Properties predicted by machine learning for known or invented materials (not first-principles results):

Calculations on the (010) facet of Pd5Ni10Mg3Sr3 (space group Cm) with ML-r2SCAN yield a HCOO adsorption energy (r2SCAN) of -3.32 eV.

With ML-r2SCAN, we obtain for the (001) facet of Ir5Se4 (space group P21/c) a CO adsorption energy (r2SCAN) of -1.56 eV.

With ML-RPBE, we obtain for the (001) surface of Lu2MgAl4Zn2 (space group I4/mmm) a DFT-RPBE adsorption energy E_ads of H of -0.05 eV.

Calculations on the (111) facet of TiMg4Ho (space group F-43m) with an ML model of the study of adsorption in HSE06+D4 (starting from r²SCAN's structures) yield a ΔE_H* (HSE06+D4) of -0.98 eV.

Calculations on the (110) surface of Ti4Ir5Ga (space group P4/mmm) with ML-r2SCAN yield a CO adsorption energy (r2SCAN) of -2.20 eV.

With ML-RPBE, we obtain for the (11-20) surface of CsY2Hf3N6 (space group P-3m1) a DFT-RPBE adsorption energy E_ads of O of -1.32 eV.

Calculations on the (010) surface of RaRh2Pt (space group Cmcm) with ML-RPBE yield a DFT-RPBE adsorption energy E_ads of N of 0.60 eV.

Calculations on the (112) facet of AlPdSbO6 (space group I-4m2) with an ML model of the study of adsorption in HSE06 (starting from r²SCAN's structures) yield an energy of adsorption of CO from the Heyd–Scuseria–Ernzerhof (HSE06) functional of -1.53 eV.

Calculations on the (30-31) facet of CrMgB4 (space group P6/mmm) with ML-RPBE yield a RPBE E_ad(OH) of -1.35 eV.

With ML-r2SCAN, we obtain for the (100) facet of ordered Ba1.5Ca1.5AlN3 (space group P21/c) an OH adsorption energy (r2SCAN) of -1.37 eV.

With ML-RPBE, we obtain for the (101) facet of ThDy2S5 (space group Pnma) a DFT-RPBE adsorption energy E_ads of Cl of -0.64 eV.

Calculations on the (001) surface of AlLaGe4 (space group Amm2) with an ML model of the study of adsorption in HSE06 (starting from r²SCAN's structures) yield a H adsorption energy (HSE06) of -0.19 eV.

Calculations on the (11-22) facet of CdMgCa (space group P-62m) with ML-r2SCAN yield an adsorption energy E_ads of S at the r2SCAN level of -2.86 eV.

With ML-RPBE, we obtain for the (111) surface of BaPt2 (space group Fd-3m) a DFT-RPBE adsorption energy E_ads of H of -0.99 eV.

Calculations on the (110) facet of Ir4EuB4 (space group P42/n) with ML-r2SCAN yield an adsorption energy E_ads of H at the r2SCAN level of -0.64 eV.

With an ML model of the study of adsorption in HSE06 (starting from r²SCAN's structures), we obtain for the (111) facet of Co3As4 (space group Fd-3m) an energy of adsorption of COOH from the Heyd–Scuseria–Ernzerhof (HSE06) functional of -0.90 eV.

With ML-RPBE, we obtain for the (011) facet of Ir6In6Ca (space group Immm) a DFT-RPBE adsorption energy E_ads of N of 0.08 eV.

With ML-RPBE, we obtain for the (001) facet of Al4Ti5Si (space group P4/m) a DFT-RPBE adsorption energy E_ads of H of -0.54 eV.

With ML-r2SCAN, we obtain for the (110) surface of Ca3SnTe4 (space group Pm-3m) an adsorption energy E_ads of O at the r2SCAN level of 0.78 eV.

With ML-r2SCAN, we obtain for the (110) surface of AlFeGaS4 (space group Imma) a NH3 adsorption energy (r2SCAN) of -1.20 eV.

With ML-r2SCAN, we obtain for the (0001) facet of GaRu3Y2 (space group R-3m) a H2O adsorption energy (r2SCAN) of -0.95 eV.

With an ML model of the study of adsorption in HSE06+D4 (starting from r²SCAN's structures), we obtain for the (010) facet of Cu2CoSc3 (space group Cmmm) an energy of adsorption of CO from the D4-corrected HSE06 hybrid functional of -2.65 eV.

Calculations on the (312) facet of Pd3Sn3Ga2Se11 (space group Ccce) with ML-r2SCAN yield an adsorption energy E_ads of H at the r2SCAN level of -0.22 eV.

With ML-r2SCAN, we obtain for the (010) facet of Rh3YO6 (space group Cmmm) a CO adsorption energy (r2SCAN) of -1.75 eV.

Calculations on the (110) surface of YP2 (space group P21/c) with ML-RPBE yield a DFT-RPBE adsorption energy E_ads of H of 0.04 eV.

Calculations on the (101) facet of CaZn2Zr (space group P4/mmm) with an ML model of the study of adsorption in HSE06 (starting from r²SCAN+rVV10's structures) yield an energy of adsorption of CO from the Heyd–Scuseria–Ernzerhof (HSE06) functional of -2.35 eV.

With ML-RPBE, we obtain for the (30-31) surface of SmCo3CuB (space group P6/mmm) a DFT-RPBE adsorption energy E_ads of H of -0.71 eV.

With an ML model of the study of adsorption in HSE06 (starting from r²SCAN's structures), we obtain for the (001) facet of AlGa2Ir2 (space group I4/mmm) a C adsorption energy (HSE06) of 3.52 eV.

Calculations on the (21-31) surface of Zn2Ni3P (space group R-3m) with ML-RPBE yield a DFT-RPBE adsorption energy E_ads of S of -1.35 eV.

Calculations on the (011) facet of Rh2MnCa2 (space group Immm) with ML-RPBE yield a RPBE E_ad(CH3) of 0.56 eV.

Calculations on the (100) facet of SnCu2CaSe4 (space group I-4) with ML-r2SCAN yield an adsorption energy E_ads of H at the r2SCAN level of 0.16 eV.

Calculations on the (101) facet of InV3Nb16Ti4 (space group Pm) with an ML model of the study of adsorption in HSE06+D4 (starting from r²SCAN's structures) yield an energy of adsorption of HCOO from the D4-corrected HSE06 hybrid functional of -3.73 eV.